Surrogate-model predictions

Compound, Theory, Work of separation [J/m²]
film of NiAs(101̄1) (P6₃/mmc) on V₃B₄(112) (Immm), ML-predicted r2SCAN+rVV10, 3.06
film of PrHg(100) (Pm3̄m) on Ta₃AlC₂(0001) (P6₃/mmc), ML-predicted r2SCAN+rVV10, 3.04